# Values estimated by a neural network for possibly hypothetical materials (not calculations)

When a (111) slab of orthorhombic Cu₂SnO₄ (#70) (from the bulk band edges) is calculated with ML-DFT-r2SCAN, the ionization potential (IP) is 5.8 eV. When a (210) slab of tetragonal Sr₆Ca₄Mg₅Sb₁₀ (#91) (from the bulk band edges) is calculated with ML-r²SCAN+rVV10, the ionization potential (IP) is 3.7 eV. When a (120) slab of triclinic Si₁₄H₁₆N₂O₈Zn (#2) (from the bulk band edges) is calculated with ML-DFT-HSE06, the ionization potential (IP) is 6.1 eV. When a (102) slab of tetragonal AgBSe₂ (#122) (from the bulk band edges) is calculated with ML-DFT-HSE06, the ionization potential (IP) is 5.8 eV. We ran ML-DFT-HSE06 on the (110) surface of ZnBeCr4S8 (F-43m) (from the bulk band edges) and found that its ionization potential (IP) is 6.7 eV. We ran ML-r²SCAN+rVV10 on a (100) slab of monoclinic SnSbGaS₄ (#4) (from the bulk band edges) and found that its ionization potential (IP) is 5.7 eV. When a (0001) slab of rhombohedral BTe (#166) (from the bulk band edges) is calculated with ML-DFT-HSE06, the ionization potential (IP) is 4.8 eV. When a (010) slab of monoclinic C₈H₁₄O₁₀ (#14) (from the bulk band edges) is calculated with ML-DFT-r2SCAN, the ionization potential (IP) is 6.7 eV. We ran ML-DFT-HSE06 on a (001) slab of monoclinic RuAsS (#14) (from the bulk band edges) and found that its ionization potential (IP) is 5.7 eV. We ran ML-r²SCAN+rVV10 on a (110) slab of monoclinic Li₂Ca₂SbAs (#7) (from the bulk band edges) and found that its ionization potential (IP) is 3.2 eV. When a (010) slab of orthorhombic Be₂PN₃ (#36) (from the bulk band edges) is calculated with ML-DFT-HSE06, the ionization potential (IP) is 7.4 eV. When a (101) slab of tetragonal lanthanum vanadate (LaVO₄) (#88) (from the bulk band edges) is calculated with ML-DFT-r2SCAN, the ionization potential (IP) is 5.8 eV.